Cs₂PuCl₅ (Pnma, #62), (100) surface, from the bulk band edges / ML-HSE / VBM depth below vacuum 5.53 eV
CuCa₆Te₅ (C2/m, #12) / ML-r²SCAN / heat of formation -1.51 eV atom⁻¹
AgZn₃Ga₄ (C2/m, #12) / ML-r²SCAN / heat of formation 0.09 eV atom⁻¹
MgGe2O5 (Pbam) / ML-r²SCAN / mean linear CTE at 300 K 7.5 10⁻⁶/K
Si₀.₈₃Ta₀.₁₃Al₀.₀₄O₁.₁₅N₀.₅₉ glass / ML-HSE (remark: a learned potential made the glass) / estimated E_g (with band tails) 3.45 eV
(H₃O)N·H₂O (P2₁/c, #14) / ML-r²SCAN+rVV10 / heat of formation -0.75 eV atom⁻¹
ErCoB₂ (Amm2, #38) / ML-r²SCAN / electrical resistivity at 300 K 49 μΩ·cm
Rb₂CaPbCl₆ (Fm3̄m, #225) / ML-HSE / estimated energy band gap 5.18 eV